Machine-learning estimates:

Within an ML model of a dielectric-dependent hybrid with spin–orbit coupling, the β-AlInxGa1−xO3 (x = 0.25)/β-In2O3 heterojunction on β-Al0.25Ga1.75O3(001) (remark: this method failed a lab check) is found to have an electron barrier from β-AlIn0.25Ga0.75O3 into β-In2O3 of -1.76 eV.
Ag(001)/LiF(110) (rock salt type) was studied in ML-r²SCAN+rVV10 (remark: this method failed a lab check), where its ideal work of separation equals 0.48 J/m^2.
Within ML-r²SCAN+rVV10 with HSE06 band edges, an Al(111)/Ga2Te5(100) Schottky contact, fit 3 (remark: this method failed a lab check) is found to have a Schottky barrier to the conduction band of 0.70 eV.
BaMg2As2(10-11)/cubic C(100), fit 2 was studied in ML-r²SCAN+rVV10 with HSE06 band edges, where its hole barrier from BaMg2As2 into C equals 0.49 eV.
Within ML-r²SCAN+rVV10, the (10-13) surface of hexagonal MgNa (No. 194) is found to have a surface energy γ of 0.42 J/m^2.
Within ML-PBEsol, the (331) surface of cubic MoNbRh2 (No. 225) is found to have a workfunction of 4.49 eV.
monoclinic Cd2O3Rb2 (No. 14) was studied in ML-r2SCAN, where its electron effective mass m* equals 0.265 m_e.
Within ML-HSE06, hexagonal ordered Mg0.25Zn0.375Hg0.375S (No. 174) is found to have an ion-clamped dielectric constant of 5.45.
Within ML-r2SCAN, CaNb8O14 (Pbam) is found to have a r2SCAN-BTE orientationally averaged lattice thermal conductivity at 300 K in the isotopically pure limit of 3.5 W/m·K.
hexagonal Au3Li (No. 194) was studied in ML-r2SCAN, where its electrical resistivity at 300 K equals 7.7 uOhm cm.
The (011) surface of triclinic BaMn3O18Se6Sr2 (No. 2) (from the bulk band edges) was studied in ML-r²SCAN+U, where its ionization energy equals 5.25 eV.
a LaS(100)/IrF3(10-11) Schottky contact was studied in ML-r²SCAN+rVV10 with HSE06 band edges (remark: this method failed a lab check), where its Schottky barrier to the conduction band equals 1.63 eV.
AlInP2(100) [zincblende (110)]/cubic LaAlO3(110) was studied in ML-r²SCAN+rVV10 with HSE06 band edges, where its hole barrier from AlInP2 into LaAlO3 equals 3.28 eV.
Within ML-r²SCAN+U, RbNaV2O6 (C2/c) is found to have a predicted E_g of 3.55 eV.
amorphous Al2O3-SiO2-TiO2 (36.1 mol% Al2O3 and 10.9 mol% TiO2, balance SiO2) was studied in ML-HSE06 (remark: a learned potential made the glass), where its predicted E_g (with band tails) equals 4.55 eV.
Within ML-r2SCAN, the (401) surface of orthorhombic B2Ca4O5Sn (No. 20) is found to have a surface energy γ of 0.79 J/m^2.
Within ML-r²SCAN+rVV10 with HSE06 band edges, the point defect Cl_Se in rhombohedral ordered BaSe0.5S0.5 (No. 166) (under the most favorable growth conditions for the defect) (remark: further charges may be stable) is found to have a formation energy with the Fermi level at midgap of -1.28 eV.
Within ML-r2SCAN, orthorhombic Ag5AsAu7Y2Zn (No. 65) is found to have a plasma frequency ω_p of 4.48 eV.
The point defect Co_Mo in orthorhombic Ba2MoO6Zn (No. 26) was studied in ML-r²SCAN with HSE06 band edges (remark: further charges may be stable), where its trap level E_t − E_v (+/0) equals 0.87 eV.
Within ML-r²SCAN+rVV10 with HSE06 band edges, an AlTi4N3(0001)/CaF2(110) Schottky contact (remark: this method failed a lab check) is found to have a Schottky barrier to the conduction band of 2.00 eV.
orthorhombic InO4Ta2 (No. 63) was studied in ML-PBEsol, where its modulus of rigidity equals 64 GPa.
Within ML-r2SCAN, triclinic MgO9Ra3TiW (No. 2) is found to have an ε(0) of 24.9.
Within ML-HSE06 with spin–orbit coupling, GaAs0.875Sb0.125/In0.75Al0.25As0.5625Sb0.4375 on InP(001) (remark: this method failed a lab check) is found to have a hole barrier from GaAs0.875Sb0.125 into In0.75Al0.25As0.5625Sb0.4375 of -0.22 eV.
Within ML-r²SCAN+rVV10, amorphous Te44Se39Sb17 (remark: a learned potential made the glass) is found to have a mass density ρ_m of 5.40 g/cm³.
Within ML-r2SCAN, the (001) surface of tetragonal Ba2N2Ru (No. 139) is found to have a workfunction of 1.65 eV.
Within ML-r²SCAN+rVV10 with HSE06 band edges, AlSb(110)/Sr2Ge(100) is found to have a hole barrier from AlSb into Sr2Ge of -0.41 eV.
Within ML-HSE06, Ca3Se4 (P-1) is found to have a predicted E_g of 2.17 eV.
Within ML-r2SCAN, the (211) surface of cubic AgHf3N (No. 221) is found to have a workfunction of 3.48 eV.
LiGaSiF6 (Pm) was studied in ML-GW (G0W0@HSE06), where its predicted E_g equals 8.27 eV.
cubic Dy3Lu9O20Pb (No. 197) was studied in ML-r²SCANh (remark: without LO-TO splitting), where its highest Γ-point phonon frequency equals 636 cm-1.
tetragonal Au4GaMg5 (No. 123) was studied in ML-r2SCAN, where its bulk modulus B_0 equals 81 GPa.
Within ML-r²SCAN with HSE06 band edges, Mg on Sc's site in ScTaO4 (Pnc2) (in the growth that favours it most) (remark: further charges may be stable) is found to have a formation energy with the Fermi level at midgap of 0.08 eV.